ML-r²SCAN gives the (1 0 1) tetragonal NdMn2Si2 surface (space group I4/mmm) a meta-GGA (r2SCAN) adsorption energy for *H of -0.7 eV.
an ML model of the study of adsorption in HSE06 (starting from r2SCAN's structures) predicts that the (001) surface of MgIn2O4 (space group Imma) has an E_ads(F) from HSE06 of 1.0 eV.
an ML model of the study of adsorption in HSE06+D4 (starting from r2SCAN's structures) predicts that the (21-31) surface of Sr6As7O21 (space group R-3) has a F* adsorption energy ΔE_ads (hybrid DFT, HSE06+D4) of -0.1 eV.
ML-RPBE gives the (0 0 1) orthorhombic Pt2SiP surface (space group Pbca) an O adsorption energy (RPBE) of 0.0 eV.
ML-r²SCAN gives the (1 1 1) cubic TiCu12Hg3 surface (space group Im-3m) a meta-GGA (r2SCAN) adsorption energy for *Cl of -1.8 eV.
an ML model of the study of adsorption in HSE06 (starting from r2SCAN's structures) predicts that the (0 1 0) orthorhombic Cu2WGe surface (space group Pmn21) has an E_ads(H) from HSE06 of -0.6 eV.
an ML model of the study of adsorption in HSE06+D4 (starting from r2SCAN's structures) gives the (0 1 0) orthorhombic FeB2 surface (space group Pnma) a H* adsorption energy ΔE_ads (hybrid DFT, HSE06+D4) of -1.0 eV.
ML-BEEF-vdW, on RPBE's structures gives the (1 0 0) cubic Zr4BC3 surface (space group Pm-3m) an adsorption energy ΔE_O calculated with the BEEF-vdW functional of -1.8 eV.
ML-RPBE gives the (0001) trigonal Ag7Au11Al2 surface (space group P-3m1) a C adsorption energy (RPBE) of 4.6 eV.
ML-RPBE gives the (0001) hexagonal GeTe surface (space group P-6m2) a H adsorption energy (RPBE) of 0.8 eV.
ML-r²SCAN predicts that the (1 0 1) orthorhombic CuAsTe surface (space group Pnma) has a ΔE_ads(OOH) at the r²SCAN level of 3.5 eV.
ML-RPBE predicts that the (0 0 1) monoclinic Ni2MnSe3 surface (space group P21/m) has a H adsorption energy (RPBE) of 0.4 eV.
ML-r²SCAN predicts that the (1 1 2) monoclinic TiFe2Pr2As4 surface (space group C2/m) has a meta-GGA (r2SCAN) adsorption energy for *H of -0.5 eV.
an ML model of the study of adsorption in HSE06 (starting from r2SCAN's structures) gives the (1 3 -2) monoclinic Sr8Ga2Ge surface (space group C2/m) an E_ads(H) from HSE06 of -0.8 eV.
an ML model of the study of adsorption in HSE06+D4 (starting from r2SCAN's structures) predicts that the (0 3 -1) triclinic Be4NbVPoTe5 surface (space group P1) has a ΔE_ads(CO) at the HSE06-D4 level of -1.7 eV.
ML-RPBE predicts that the (01-15) rhombohedral ZrTi2C2 surface (space group R-3m) has a DFT-RPBE COOH adsorption energy of -2.3 eV.
ML-r²SCAN gives the (1 1 1) monoclinic Sb8Te surface (space group C2/m) a meta-GGA (r2SCAN) adsorption energy for *O of 0.9 eV.
ML-RPBE predicts that the (1 0 1) triclinic CoNi7GeSb16P7 surface (space group P1) has a H adsorption energy (RPBE) of -0.1 eV.
ML-r²SCAN gives the (001) surface of SnGeSbP (space group P4mm) a meta-GGA (r2SCAN) adsorption energy for *F of -0.4 eV.
ML-RPBE gives the (1 1 0) cubic TaWMo2 surface (space group Fm-3m) a H adsorption energy (RPBE) of -0.7 eV.
ML-RPBE predicts that the (0 1 0) orthorhombic Cu8Pt2O surface (space group Cmmm) has a H adsorption energy (RPBE) of -0.3 eV.
ML-RPBE predicts that the (010) surface of Mg3SeS2 (space group Cc) has a H adsorption energy (RPBE) of 1.9 eV.
ML-r²SCAN gives the (1 1 0) tetragonal W5Mo3 surface (space group P4/mmm) a ΔE_ads(OH) at the r²SCAN level of -1.5 eV.
ML-r²SCAN predicts that the (1 0 1) monoclinic Ni3Mo2N4 surface (space group C2/m) has a ΔE_ads(NH3) at the r²SCAN level of -1.0 eV.